Machine-learning estimates, not calculations

monoclinic Ga2O3, nearest-neighbour pair of Sr on the Ga sublattice and In at a site normally held by Ga; estimated HSE06 (remark: shallow levels aren't counted); thermodynamic charge transition level (0/-1) from the valence band 0.92 eV
romarchite (SnO), iron in place of one tin atom beside fluorine at an oxygen site; ML-predicted HSE06 (remark: shallow levels aren't counted); +2/+1 thermodynamic level (from VBM) 0.05 eV
zircon, ZrSiO4, 1NN complex of Be substituting for Zr with an empty Zr lattice site; ML-estimated HSE06 (remark: shallow levels aren't counted); -4/-6 level relative to the VBM 2.82 eV
θ-Al2O3, Fe_Al-Na_i pair; surrogate HSE06 (remark: shallow levels aren't counted); +1/0 thermodynamic level (from VBM) 3.12 eV
Si2N2O (Cmc21), Mn interstitial beside an extra, interstitial Cl atom; ML-HSE06 (remark: shallow levels aren't counted); thermodynamic +3/+2 level above the valence band 0.36 eV
monoclinic ZrO2, nearest-neighbor pair of interstitial Li and Sc at a Zr site; ML-predicted HSE06 (remark: shallow levels aren't counted); thermodynamic +1/0 level above the valence band 0.39 eV
BN (F-43m), Zn_B-C_i pair; estimated HSE06 (remark: shallow levels aren't counted); ε(-1/-2) above the valence band maximum 4.99 eV
germanium, Be_Ge-In_Ge pair; ML-HSE06 (remark: shallow levels aren't counted); location of ε(-2/-3) above the valence band edge 0.5 eV
HfZrO4 (Pc), Be substituting for Zr paired with W on the Zr site, an ordered alloy; surrogate HSE06 (remark: shallow levels aren't counted); -4/-5 thermodynamic level (from VBM) 5.28 eV
zinc-blende GaP, one Si atom in place of a host Ga atom and a single Zr atom replacing Ga on neighbouring sites; ML-HSE06 (remark: shallow levels aren't counted); +2/+1 level, VBM-referenced 1.46 eV
monoclinic HfO2, one Ni atom in an interstitial position and the Sn-on-Hf substitution on neighbouring sites; ML-HSE06 (remark: shallow levels aren't counted); 0/-2 ionization level above the VBM 4.43 eV
HfSiO4 (I41/amd), 1NN complex of the La-on-Hf substitution with N on the O sublattice; ML-HSE06 (remark: shallow levels aren't counted); transition level above valence band (0/-1) 2.12 eV
zinc-blende GaSb, interstitial H next to an extra, interstitial Li atom; ML-estimated HSE06 (remark: shallow levels aren't counted); E(+2/0) − E_VBM 0.1 eV
rutile SnO2, N_O-Ti_Sn complex; ML-estimated HSE06 (remark: shallow levels aren't counted); ε(+5/+4) above the valence band maximum 0.71 eV
4H-SiC (P63mc), Mg on Si's site next to Si on C's site; ML-predicted HSE06 (remark: shallow levels aren't counted); transition level above valence band (+2/0) 0.92 eV
cubic ZnTe, Ti occupying one Zn site and substitutional Ge on the Zn site on neighbouring sites; ML-HSE06 (remark: shallow levels aren't counted); transition level above valence band (0/-1) 2.2 eV
bixbyite In2O3, arsenic on the oxygen site next to magnesium replacing an indium atom; ML-estimated HSE06 (remark: shallow levels aren't counted); thermodynamic 0/-1 level above the valence band 2.57 eV
cadmium telluride CdTe, complex formed by vanadium at an interstitial site and copper at an interstitial site; ML-predicted HSE06 (remark: shallow levels aren't counted); transition level above valence band (+1/0) 1.43 eV
hexagonal La2O3 (P-3m1), Li_i defect paired with the Sc-on-La substitution at nearest-neighbour distance; ML-predicted HSE06 (remark: shallow levels aren't counted); thermodynamic +1/0 level above the valence band 4.9 eV
bixbyite Y2O3, 1NN complex of the C_O substitutional defect with substitutional Zr on the Y site; estimated HSE06 (remark: shallow levels aren't counted); transition level for +5/+3 relative to the VBM 2.38 eV
InGaZnO4 (P2/m), Mg on Ga's site next to interstitial Cr, an ordered alloy; ML-estimated HSE06 (remark: shallow levels aren't counted); ε(+3/+2) referenced to the valence band edge 0.37 eV
silicon, S on Si's site next to interstitial Fe; surrogate HSE06 (remark: shallow levels aren't counted); +2/+1 level relative to the VBM 0.32 eV
CuAu-I ordered InGaAs2 (P-4m2), substitutional Y on the Ga sublattice paired with a Fe_i interstitial, an ordered alloy; ML-estimated HSE06 (remark: shallow levels aren't counted); ε(+1/0) referenced to the valence band edge 0.57 eV
α-quartz SiO2 (P3221), Se occupying one O site as a nearest neighbour of As at a site normally held by O; ML-HSE06 (remark: shallow levels aren't counted); transition level above valence band (0/-1) 4.21 eV
wurtzite GaN, Sc_Ga-Ni_i pair; ML-estimated HSE06 (remark: shallow levels aren't counted); +1/0 thermodynamic level (from VBM) 1.86 eV
β-Si3N4, O on N's site next to Zr on Si's site; ML-HSE06 (remark: shallow levels aren't counted); transition level for +1/-1 relative to the VBM 3.73 eV
ZB InP, N_i interstitial paired with a Ni_i interstitial; ML-estimated HSE06 (remark: shallow levels aren't counted); transition level above valence band (+1/0) 0.63 eV
tetragonal STO (I4/mcm, No. 140), complex of gallium at the titanium position and a vanadium interstitial; ML-predicted HSE06 (remark: shallow levels aren't counted); (+2/+1) CTL above the VBM 2.03 eV
SiGe, ordered as zinc blende (the real alloy is random), As on Si's site next to interstitial K; ML-predicted HSE06 (remark: shallow levels aren't counted); location of ε(+2/0) above the valence band edge 0.88 eV
cubic BAs, As-on-B substitution immediately neighbouring the As vacancy; surrogate HSE06 (remark: shallow levels aren't counted); transition level for +1/0 relative to the VBM 1.03 eV